Learned estimates of DFT results for possibly hypothetical materials (not calculations).

[ML-r2SCAN, quasi-harmonic to first order] gold mercury boride Au2HgB in P1: r2SCAN-calculated average linear thermal expansivity at T = 300 K = 17.0 ppm/°C
[ML-r2SCAN, quasi-harmonic to first order] Mg2Zr3Ni3B5N3 in P4/nmm: r2SCAN-calculated average linear thermal expansivity at T = 300 K = 8.1 ppm/°C